Estimated by a model fitted to DFT

compound & space group & case & functional & result \\
\hline
4H-SiC & - & F substituting for C and F occupying one C site side by side & surrogate HSE06 & neutral binding energy 2.36 eV \\
HfO2 & Pca21 & +2 state of Si on interstitial sites, polar orthorhombic & surrogate r2SCAN & migration barrier 1.8 eV \\
GaN & - & Ru interstitial, q = +4, wurtzite & ML-estimated r2SCAN & hopping barrier for long-range diffusion 2.12 eV \\